| Formula | Method | Remark | W$_{sep}$ [J m⁻²] |
|---|---|---|---|
| I4/mmm Ba2ZrS4(001) on Fm-3m BaS(100) | ML-r2SCAN+rVV10 | this method failed a lab check | 0.51 |
| Ti$_{3}$InN(100) [Pm$\bar{3}$m]/Rb$_{2}$O(110) [Fm$\bar{3}$m], fit 3 | ML-r2SCAN+rVV10 | this method failed a lab check | 1.69 |
| Pnma ZrGe(001) on F-43m SiGe(110) | ML-r2SCAN+rVV10 | this method failed a lab check | 1.95 |
| P63/m Sr3GaN3(0001) on P213 RuSi(100) | ML-r2SCAN+rVV10 | this method failed a lab check | 2.30 |
| R-3m LiPb(01-12) on F-43m AlSb(110) | ML-r2SCAN+rVV10 | this method failed a lab check | 0.80 |
| HgIn(01$\bar{1}$2) [R$\bar{3}$m]/ScN(100) [Fm$\bar{3}$m] | ML-r2SCAN+rVV10 | this method failed a lab check | 0.91 |
| LiPb(11$\bar{2}$0) [R$\bar{3}$m]/La$_{2}$TiO$_{5}$(001) [Pnma] | ML-r2SCAN+rVV10 | this method failed a lab check | 1.07 |
| TiO$_{2}$(112) [I4$_{1}$/amd]/LaN(100) [Fm$\bar{3}$m] | ML-r2SCAN+rVV10 | this method failed a lab check | 0.85 |
| Mo$_{2}$N(001) [I4$_{1}$/amd]/Rh(111) [Fm$\bar{3}$m] | ML-r2SCAN+rVV10 | this method failed a lab check | 4.17 |
| Rh$_{2}$P(100) [Fm$\bar{3}$m]/GaSb(100) [F$\bar{4}$3m], fit 2 | ML-r2SCAN+rVV10 | this method failed a lab check | 3.41 |
| VIr$_{3}$(111) [Pm$\bar{3}$m]/ThSiO$_{4}$(110) [I4$_{1}$/amd] | ML-r2SCAN+rVV10 | this method failed a lab check | 1.51 |
| BiF$_{3}$(010) [Pnma]/NiSi(011) [Pnma], fit 2 | ML-r2SCAN+rVV10 | this method failed a lab check | 1.23 |
| Fm-3m TiN(100) on P63/mmc La(0001) | ML-r2SCAN+rVV10 | this method failed a lab check | 1.87 |
| Pt$_{3}$Ge(112) [I4/mcm]/ScNbO$_{4}$(010) [P2/c] | ML-r2SCAN+rVV10 | this method failed a lab check | 1.12 |
| Pnma Co2Si(001) on F-43m LiZnN(110) | ML-r2SCAN+rVV10 | this method failed a lab check | 2.41 |
| HgI$_{2}$(001) [P4$_{2}$/nmc]/CaF$_{2}$(111) [Fm$\bar{3}$m] | ML-r2SCAN+rVV10 | this method failed a lab check | 0.19 |
| GdTaO$_{4}$(010) [P2/c]/BaSb$_{2}$O$_{6}$(11$\bar{2}$0) [P$\bar{3}$1m] | ML-r2SCAN+rVV10 | this method failed a lab check | 1.34 |
| HoTe(100) [Fm$\bar{3}$m]/ZnSnP$_{2}$(100) [I$\bar{4}$2d] | ML-r2SCAN+rVV10 | this method failed a lab check | 1.11 |
| Au(111) [Fm$\bar{3}$m]/RbNdSe$_{2}$(10$\bar{1}$4) [R$\bar{3}$m] | ML-r2SCAN+rVV10 | this method failed a lab check | 0.87 |
| Cmcm CsCuO(110) on Pm-3m CsBr(110) | ML-r2SCAN+rVV10 | this method failed a lab check | 0.28 |
| Fm-3m Pd(110) on Fm-3m CaTe(100) | ML-r2SCAN+rVV10 | this method failed a lab check | 1.92 |
| P63mc CuI(0001)A on R-3c Al2O3(0001), fit 2 | ML-r2SCAN+rVV10 | this method failed a lab check | 0.58 |
| CrO$_{2}$(100) [P4$_{2}$/mnm]/KAuO$_{2}$(010) [Pmmm] | ML-r2SCAN+rVV10 | this method failed a lab check | 0.60 |
| I4/mcm Nb5Ge3(110) on Fm-3m MgO(100) | ML-r2SCAN+rVV10 | this method failed a lab check | 1.11 |